Neural-network predictions

| Formula | Symmetry | Case | Theory | Vacuum work function [eV] |
|---|---|---|---|---|
| ThNi2Ge2(103) | I4/mmm | - | ML-GGA-PBEsol | 4.06 |
| Fe6Ge3C | Cm | (010) surface | ML-r²SCAN | 4.64 |
| SrAuIn(112) | Pnma | - | ML-r²SCAN+rVV10 | 3.28 |
| Cu6P(21-30) | P63/m | - | ML-r²SCAN | 4.58 |